This document contains no calculations or measurements, only machine-learned estimates of what each named method would give. Some random noise has been added.

Within surrogate HSE, the complex binding energy (positive means attraction) for neutral pair from neutral constituents for a complex of Re incorporated on the Mo sublattice and P incorporated on the S sublattice in 2H-MoS2 (No. 194) comes to 0.6 eV.
The entry for the Mo_W substitutional defect adjacent to a single Ni adatom in 1L WS2 records the surrogate HSE association energy (energy released on pairing, with all species neutral) as 1.58 eV.
Turning to a bromine atom occupying a tellurium lattice site paired with a rhenium atom occupying a cadmium lattice site in cadmium telluride (CdTe), the surrogate HSE binding energy of the complex (positive if bound) for neutral pair from neutral constituents amounts to 0.1 eV.
Surrogate HSE | a defect pair of a tin dopant on a titanium site and a lithium dopant on a titanium site in rutile titanium(IV) oxide (P42/mnm) | binding energy (energy cost of separating the pair) for neutral defects | 0.4 eV
With surrogate HSE, the binding energy (positive if they attract) (between neutral defects) for an interstitial nickel atom complexed with an arsenic atom occupying a sulfur lattice site in tungstenite (tungsten disulfide) (P6_3/mmc) is about 1.5 eV.
We report the surrogate HSE complex binding energy (isolated defects minus complex) for neutral defects for a defect pair of chlorine incorporated on the oxygen sublattice and the silver interstitial in bixbyite In$_{2}$O$_{3}$ as -0.4 eV.
The predicted binding energy (positive if they attract) (between neutral defects) for the Ni_i–Sn_In complex in cubic indium oxide, using surrogate HSE, is -0.4 eV.
Surrogate HSE | interstitial Na neighboring substitutional Bi on the B site (Na_i–Bi_B) in zinc blende BN | binding energy Eb (neutral defects, > 0 is attractive) | about 0.28 eV
Estimated binding energy (positive if they attract) (between neutral defects) for tellurium replacing fluorine adjacent to nickel replacing calcium in cubic CaF₂ (surrogate HSE): 6.9 eV.
Surrogate HSE binding energy Eb (neutral pair from neutral constituents, positive = bound) for H on O's site next to interstitial vanadium in monoclinic ZrO2 (P21/c): 1.67 eV.
Next is the nearest-neighbour pair of the Mg-on-W substitution and one Pd atom adsorbed on the sheet in 1L WS2, where surrogate HSE puts the binding energy (separated minus paired, all defects neutral) at about 2.0 eV.
The surrogate HSE prediction for the pair stabilization energy (energy saved by combining two neutral defects into a neutral complex) of a defect pair in 1L MoS2 with the Sb_Mo substitutional defect next to a single Cr adatom is about 3.2 eV.
For the binding energy Eb (neutral pair from neutral constituents, energy released on pairing) for a hafnium–niobium defect pair (Hf_i–Nb_Al) in 2H-AlN, the surrogate HSE value is about -0.1 eV.
Density functional theory with surrogate HSE puts the association energy (> 0 is attractive) for neutral pair from neutral constituents for a zirconium–gold defect pair (Zr_Si–Au_i) in beta-N4Si3 at 0.1 eV.
Property: defect-pair binding energy; system: the nearest-neighbour pair of an added S atom on top of the layer and a single Ta adatom in 1L MoSe2 (remark: all defects neutral); surrogate HSE value: 2.4 eV.
For reference, the surrogate HSE binding energy (neutral defects, positive if bound) for interstitial Au next to interstitial Na in HfSiO4 (I41/amd) is 3.79 eV.
